Machine-learning estimates, not calculations

ML-r²SCAN+rVV10 gives the La(001)/YF₃(001) (β-YF3 type) interface (remark: this method failed a lab check: a work of adhesion's change between two substrates) a work of separation (WoS) of 1 J/m².

ML-r²SCAN+rVV10 predicts that Fm-3m LaSe(100) on P6/mmm NbAu2(10-11) has a work of interfacial separation of 2 J/m².